Machine-learning estimates, not calculations

Within ML-estimated r2SCAN+rVV10, a film of monoclinic Pd<sub>7</sub>Se<sub>2</sub>(001) on rhombohedral lanthanum aluminate (01-12) (remark: this method failed a lab check: work of separation) is found to have a work per unit area to separate the interface into two free surfaces of 1.62 J m-2.
Within ML-estimated r2SCAN+rVV10, a film of hexagonal magnesium diboride (10-11) on bcc tantalum(110) is found to have a work per unit area to separate the interface into two free surfaces of 3.97 J m-2.
Within ML-estimated r2SCAN+rVV10, a film of hexagonal SrAg<sub>5</sub>(0001) on hexagonal chromium antimonide (0001) is found to have a work per unit area to separate the interface into two free surfaces of 1.8 J m-2.
Within ML-estimated r2SCAN+rVV10, P-6m2 MoC(10-10) on Imma MgB7(010) (remark: this method failed a lab check: work of separation) is found to have a work per unit area to separate the interface into two free surfaces of 2.87 J m-2.
P63/mmc NbSe2(0001) on I41/amd YVO4(110) was studied in ML-estimated r2SCAN+rVV10 (remark: this method failed a lab check: work of separation), where its work per unit area to separate the interface into two free surfaces equals 0.36 J m-2.
Within ML-estimated r2SCAN+rVV10, a film of tetragonal titanium trialuminide (101) on hexagonal hafnium(10-11) is found to have a work per unit area to separate the interface into two free surfaces of 3.49 J m-2.
a film of cubic tetrairon nitride (111) on orthorhombic BaPd(010) was studied in ML-estimated r2SCAN+rVV10, where its work per unit area to separate the interface into two free surfaces equals 1.68 J m-2.
a film of tetragonal tribarium silicate (112) on cubic argon(110) was studied in ML-estimated r2SCAN+rVV10, where its work per unit area to separate the interface into two free surfaces equals 0.16 J m-2.
Within ML-estimated r2SCAN+rVV10, a film of orthorhombic antiperovskite Sr<sub>3</sub>SiO(100) on tetragonal lithium hydroxide (001) is found to have a work per unit area to separate the interface into two free surfaces of 0.62 J m-2.
Within ML-estimated r2SCAN+rVV10, a film of A15 trichromium silicide (110) on cubic zirconia(110) (remark: this method failed a lab check: work of separation) is found to have a work per unit area to separate the interface into two free surfaces of 3.12 J m-2.
Within ML-estimated r2SCAN+rVV10, C2/m NbTe2(20-1) on Pnma Sr3SiO(100) (remark: this method failed a lab check: work of separation) is found to have a work per unit area to separate the interface into two free surfaces of 1.03 J m-2.
a film of cubic potassium tantalate (110) on cubic copper niobium selenide (110) was studied in ML-estimated r2SCAN+rVV10, where its work per unit area to separate the interface into two free surfaces equals 0.93 J m-2.